Estimated by a model fitted to DFT

HfGe₂(010)/Zr₃Te(100) interface by ML-r2SCAN+rVV10 -> work per unit area to separate the interface into two free surfaces 2.75 J m⁻²
Zn(101̄0)/As(0001) interface by ML-r2SCAN+rVV10 -> work per unit area to separate the interface into two free surfaces 0.58 J m⁻²
P21/m TaSe3(10-1) on Pm-3n Nb3Ge(111) by ML-r2SCAN+rVV10 -> work per unit area to separate the interface into two free surfaces 2.37 J m⁻²
ZrO₂(1̄11) (baddeleyite structure)/CuAu(101) interface by ML-r2SCAN+rVV10 (remark: this method failed a lab check: a work of adhesion's change between two substrates) -> reversible work per unit area to separate the interface into two free surfaces 0.86 J m⁻²
P-3m1 Li2CeP2(10-11) on P42/mnm SnO2(100) by ML-r2SCAN+rVV10 -> work per unit area to separate the interface into two free surfaces 0.84 J m⁻²
Hf₅Al₃N(101̄0)/Pt₂Si(112) interface by ML-r2SCAN+rVV10 -> work per unit area to separate the interface into two free surfaces 3.86 J m⁻²
Pbcn Mo2C(010) on Pm-3m YZn(110) by ML-r2SCAN+rVV10 -> work per unit area to separate the interface into two free surfaces 3.74 J m⁻²
KTbS₂(101̄4)/HgF₂(110) interface by ML-r2SCAN+rVV10 -> work per unit area to separate the interface into two free surfaces 1.35 J m⁻²